Estimates for ideal, clean interfaces

| crystal | functional | remark | work of separation [J/m²] |
|---|---|---|---|
| A15 Nb3Te (100)/hexagonal YB2 (11-20) stack | ML-predicted r2SCAN+rVV10 | - | 3.3 |
| tetragonal Ta4N5 (001)/rhombohedral NiS (10-11) stack | ML-predicted r2SCAN+rVV10 | - | 1.6 |
| cubic PbSe (110)/orthorhombic SiSe2 (010) stack | ML-predicted r2SCAN+rVV10 | - | 0.3 |
| Pm-3m YZn(110) on P-62m Pd2Ge(10-10) | ML-predicted r2SCAN+rVV10 | - | 3.2 |
| perovskite LaLuO3 (001)/β-SiB3 (010) stack | ML-predicted r2SCAN+rVV10 | - | 1.7 |
| fcc Rh (110)/orthorhombic TiSi (110) stack | ML-predicted r2SCAN+rVV10 | - | 5.1 |
| tetragonal Sn (110)/orthorhombic HfTe5 (010) stack | ML-predicted r2SCAN+rVV10 | - | 0.4 |
| orthorhombic Hf3AlN (001)/rhombohedral RbDyO2 (10-14) stack | ML-predicted r2SCAN+rVV10 | this method failed a lab check: work of separation | 1.6 |
| orthorhombic Pd3Te2 (021)/cubic BAs (111)B stack | ML-predicted r2SCAN+rVV10 | this method failed a lab check: work of separation | 2 |
| fcc Pd (110)/monoclinic ZrSe3 (101) stack | ML-predicted r2SCAN+rVV10 | this method failed a lab check: work of separation | 2.2 |
| Ti-terminated 211 MAX-type Ti2SnC (0001)–Ir (111) interface | ML-predicted r2SCAN+rVV10 | this method has passed no lab check, and failed one on pairs that react | 6.1 |
| Os(0001) on WO3(−101) (monoclinic tungsten trioxide structure) | ML-predicted r2SCAN+rVV10 | this method failed a lab check: a work of adhesion's change between two substrates | 0.9 |
| mullite-type Bi2Al4O9 (010)/fluorite CaF2 (110) stack | ML-predicted r2SCAN+rVV10 | - | 0.5 |
| cubic NiMnSb (100)/tetragonal Ba3TiS5 (001) stack | ML-predicted r2SCAN+rVV10 | this method failed a lab check: work of separation | 1.2 |
| rhombohedral RbDyO2 (0001)/tetragonal ScVO4 (100) stack | ML-predicted r2SCAN+rVV10 | - | 0.4 |
| tetragonal ZnCN2 (110)/hexagonal GaN (10-10) stack | ML-predicted r2SCAN+rVV10 | - | 1 |